# Output of a DFT surrogate for materials that may not exist (not calculations)

compound & symmetry & system & theory & remark & result \\
\hline
amorphous Zr0.9Ca0.1O1.9 on 4H-SiC & - & - & ML-r2SCAN with hybrid band edges & a learned potential made the glass; this method failed a lab check & conduction band discontinuity (barrier for electrons) 0.32 eV \\
hexagonal Sr3Ta6Si4O26 & P-62m & interstitial hydrogen atom, under the most favorable growth conditions for the defect & ML-r2SCAN with HSE06 band edges & further charges may be stable & defect formation enthalpy with the Fermi energy at midgap -0.46 eV \\
CaLaCo3Ge3 & Cm & - & ML-DFT (r2SCAN) & - & predicted VBM–CBM gap 0.00 eV \\
monoclinic Tl2LuF5 & C2/c & (100) surface & ML-r2SCAN+U & - & valence band maximum below the vacuum level 6.30 eV \\
TiGa3 contact to CdSe(10-10) & - & - & ML-DFT (r2SCAN) & - & energy per unit interface area 0.82 J/m² \\
orthorhombic Sr3Lu2Al2In2Co2Pd7 & Amm2 & - & ML-DFT (r2SCAN) & - & rigidity modulus 30.6 GPa \\
monoclinic ZrSe2Cl2 & C2/m & (100) surface & ML-r2SCAN+rVV10 & - & valence band maximum below the vacuum level 5.87 eV \\
amorphous aluminum yttrium calcium oxide (Y/(Al+Y+Ca) = 0.35, Ca/(Al+Y+Ca) = 0.26) & - & - & ML-r2SCAN with HSE06's shift & a learned potential made the glass; this method failed a lab check & predicted Tauc gap 5.42 eV \\
Ti3PtAg2 & P4/mmm & (111) surface & ML-DFT (r2SCAN) & - & surface energy 1.66 J/m² \\
Al0.25In0.75As/In0.5Al0.0625Ga0.4375Sb interface, coherently strained to (001)-oriented In0.875Al0.125As & - & - & ML-HSE06 with spin–orbit coupling & this method failed a lab check & barrier height for holes going from the first layer to the second layer -0.93 eV \\
monoclinic USb5S6 & C2/m & - & ML-DFT (r2SCAN) & - & incompressibility 29.6 GPa \\
amorphous silicon scandium aluminum tantalum oxide (Sc/(Si+Sc+Al+Ta) = 0.18, Al/(Si+Sc+Al+Ta) = 0.08, Ta/(Si+Sc+Al+Ta) = 0.04) & - & - & ML-DFT (r2SCAN) & a learned potential made the glass & E_form -3.04 eV per atom \\